ML-r2SCAN+rVV10 and r2SCAN gives AgGaSiTe$_4$ (I-4, no. 82) a largest longitudinal e of 0.1 C/m². ML-r²SCAN gives MgSrS$_2$ (Pna2$_1$, no. 33) a largest longitudinal e of 0.6 C/m². ML-r²SCAN gives Ba$_3$Zn$_3$WS$_6$(PS$_4$)$_2$ (P321, no. 150) a largest longitudinal e of 0.2 C/m². ML-r²SCAN predicts that Ce$_6$Zn$_3$In$_2$Co$_3$S$_{18}$ (P1, no. 1) has a largest longitudinal e of 0.6 C/m². ML-r2SCAN+rVV10 and r2SCAN predicts that TiAsPSe$_6$ (R3, no. 146) has a largest longitudinal e of 0.2 C/m². ML-r²SCAN gives Be$_3$SrS$_4$ (P-43m, no. 215) a largest longitudinal e of 0.2 C/m². ML-r²SCAN gives BaSnP$_2$ (I-42d, no. 122) a largest longitudinal e of 0.8 C/m². ML-r²SCAN gives Zn$_3$(PO$_4$)Br$_3$ (P1, no. 1) a largest longitudinal e of 0.3 C/m². ML-r2SCAN+U+rVV10 and HSE06 predicts that Fe$_3$AgSe$_4$ (P-43m, no. 215) has a largest longitudinal e of 0.1 C/m². ML-r2SCAN+rVV10 and r2SCAN predicts that Tl$_3$NbSe$_4$ (I-43m, no. 217) has a largest longitudinal e of 0.6 C/m². ML-r²SCAN gives lithium dihydrogen phosphate (P2$_1$, no. 4) a largest longitudinal e of 0.3 C/m². ML-r²SCAN predicts that Li$_2$InBSe$_4$ (I-4, no. 82) has a largest longitudinal e of 0.2 C/m².